Compound; Theory; Remark; CBO (Zr0.5Si0.5O1.71N0.19 minus 4H-SiC) [eV]
Zr0.5Si0.5O1.71N0.19–4H-SiC interface; ML-r2SCAN with hybrid band edges; "a learned potential made the glass; this method failed a lab check"; 1.14